Machine-learning estimates, not calculations

Within ML-r2SCAN+rVV10, a NbSe2 (0001) (P6_3/mmc)/Ti5Si4 (100) (P4_12_12) stack is found to have an ideal work of separation of 1.9 J/m^2.
Within ML-r2SCAN+rVV10, a LaMg2 (100) (Fd-3m)/TmNiSb (100) (F-43m) stack (remark: this method failed a lab check: work of separation) is found to have an ideal work of separation of 2.2 J/m^2.
Within ML-r2SCAN+rVV10, a LaRu2 (100) (Fd-3m)/Zr5Si3 (10-10) (P6_3/mcm) stack is found to have an ideal work of separation of 3.6 J/m^2.
Within ML-r2SCAN+rVV10, a V3Ge (111) (Pm-3n)/Rb2PtCl6 (111) (Fm-3m) stack (remark: this method failed a lab check: work of separation) is found to have an ideal work of separation of 1.8 J/m^2.
Within ML-r2SCAN+rVV10, an InN (11-20) (P6_3mc)/Mg2NF (001) (I4_1/amd) stack is found to have an ideal work of separation of 1.9 J/m^2.
a W2C (101) (Pbcn)/SrF2 (110) (Fm-3m) stack was studied in ML-r2SCAN+rVV10 (remark: this method failed a lab check: work of separation), where its ideal work of separation equals 1.3 J/m^2.
a KMgF3 (100) (Pm-3m)/AlNbO4 (001) (C2/m) stack was studied in ML-r2SCAN+rVV10, where its ideal work of separation equals 1.3 J/m^2.
a ZrNi3 (10-10) (P6_3/mmc)/CoGa (110) (Pm-3m) stack was studied in ML-r2SCAN+rVV10, where its ideal work of separation equals 3.8 J/m^2.